ML estimates for known or invented materials (not simulated directly)

an ML model of a dielectric-dependent hybrid with spin–orbit coupling gives the LaScO3/K0.5Na0.5Ta0.25Nb0.75O3 heterojunction, strained to K0.5Na0.5Ta0.25Nb0.75O3 (001) (remark: this method failed a lab check) a conduction band offset ΔEc (positive if lower in LaScO3) of -3.10 eV.